Surrogate-model predictions

{"formula": "Cmc21 MoP2(010) on P2/c ScTaO4(010)", "xc": "ML-estimated r²SCAN+rVV10", "remark": "this method failed a lab check: work of separation", "interface separation energy [J/m^2]": 0.49}
{"formula": "chalcopyrite MgGeAs2 (110)/trigonal CaMg2Sb2 (0001)", "xc": "ML-estimated r²SCAN+rVV10", "interface separation energy [J/m^2]": 0.7}
{"formula": "P-3m1 Zr5Te6(10-11) on Fm-3m Rh(100)", "xc": "ML-estimated r²SCAN+rVV10", "interface separation energy [J/m^2]": 2.73}
{"formula": "Pnma LaScO3(100) on Fd-3m Si(100)", "xc": "ML-estimated r²SCAN+rVV10", "interface separation energy [J/m^2]": 1.59}